Q: What does ML-r2SCAN+rVV10 give for the Na5MoSbSe8 (100) surface in #81?
A: The surface energy is 0.3 J/m².

Q: What does ML-r2SCAN give for the Y5AsSe5 (001) surface in #12?
A: The surface energy is 0.7 J/m².

Task: estimate the ML-r2SCAN result for the MnMg3 (201) surface in #123.
Answer: surface energy 0.9 J/m²

Task: estimate the ML-r2SCAN+rVV10 result for the Ca5LaTe6 (001) surface in #12.
Answer: surface energy 0.8 J/m²

Q: What does ML-r2SCAN give for the LaMg4Ru (011) surface in #51?
A: The surface energy is 0.9 J/m².

Task: estimate the ML-r2SCAN result for the (011) surface of LiTmW2O8 in P2/c.
Answer: surface energy 0.6 J/m²

Task: estimate the ML-r2SCAN result for the Pr3W3N (110) surface in #227.
Answer: surface energy 1.4 J/m²

Task: estimate the ML-r2SCAN result for the (101) surface of ScGa in I41/amd.
Answer: surface energy 1.4 J/m²

Task: estimate the ML-r2SCAN+rVV10 result for the Na3RuO4 (100) surface in #12.
Answer: surface energy 0.9 J/m²

Task: estimate the ML-r2SCAN result for the Sc3HfPd4 (01-12) surface in #166.
Answer: surface energy 1.5 J/m²

Task: estimate the ML-r2SCAN result for the YbAu2In4 (012) surface in #11.
Answer: surface energy 0.7 J/m²

Q: What does ML-r2SCAN give for the LiNi2H3 (112) surface in #139?
A: The surface energy is 0.9 J/m².

Task: estimate the ML-r2SCAN result for the Ba16YPd8Sc7O32 (111) surface in #139.
Answer: surface energy 0.9 J/m²

Q: What does ML-r2SCAN give for the Ir2CoRh (111) surface in #225?
A: The surface energy is 2.4 J/m².

Task: estimate the ML-r2SCAN+rVV10 result for the (20-1) surface of Ti6C3ON2 in C2/m.
Answer: surface energy 1.9 J/m²

Q: What does ML-r2SCAN+rVV10 give for the Cs3Rb3GaPb5Br18 (10-2) surface in #6?
A: The surface energy is 0.2 J/m².

Task: estimate the ML-r2SCAN+rVV10 result for the C14H13O5P (001) surface in #2.
Answer: surface energy 0.1 J/m²

Q: What does ML-r2SCAN give for the Pr3BO6 (021) surface in #36?
A: The surface energy is 0.9 J/m².

Task: estimate the ML-r2SCAN+rVV10 result for the MnCuP (21-30) surface in #189.
Answer: surface energy 1.3 J/m²

Q: What does ML-r2SCAN give for the Na2CN2 (10-11) surface in #166?
A: The surface energy is 0.4 J/m².

Q: What does ML-r2SCAN give for the (101) surface of Sm4Ge5Si2 in Pmm2?
A: The surface energy is 0.8 J/m².

Task: estimate the ML-r2SCAN result for the MgAgIn (120) surface in #38.
Answer: surface energy 0.7 J/m²

Q: What does ML-r2SCAN give for the (101) surface of CuBiTeS in I212121?
A: The surface energy is 0.2 J/m².

Task: estimate the ML-r2SCAN result for the Zr3AlC (001) surface in #63.
Answer: surface energy 1.9 J/m²

Task: estimate the ML-r2SCAN+rVV10 result for the BiPSe2S (11-20) surface in #160.
Answer: surface energy 0.5 J/m²

Task: estimate the ML-r2SCAN result for the YMgPb (11-22) surface in #189.
Answer: surface energy 0.8 J/m²

Task: estimate the ML-r2SCAN result for the In5Te6 (021) surface in #12.
Answer: surface energy 0.3 J/m²

Task: estimate the ML-r2SCAN result for the (100) surface of LaCu9Sn2 in P4/mbm.
Answer: surface energy 1.3 J/m²

Task: estimate the ML-r2SCAN+rVV10 result for the (111) surface of Ag3PtSbTe4 in Pbca.
Answer: surface energy 0.5 J/m²

Task: estimate the ML-r2SCAN+rVV10 result for the RbTaS3 (20-1) surface in #11.
Answer: surface energy 0.3 J/m²

Task: estimate the ML-r2SCAN result for the CuAl2AsSe2 (001) surface in #119.
Answer: surface energy 0.4 J/m²

Q: What does ML-r2SCAN+rVV10 give for a (131) slab of (SeF6)(F2) in #12?
A: The surface energy is 0.1 J/m².